# Estimates from a network trained on simulations for materials that may not exist (not first-principles results)

Calculations on AlZn$_3$In$_2$FeRh$_3$ (space group P4/nmm, tetragonal) with ML-r²SCAN yield a spectral reflectance R(λ) at 550 nm of 52.5 %.
With ML-r²SCAN, we obtain for BiS2F (space group Cc) a zero-point energy correction of 35.5 meV per atom.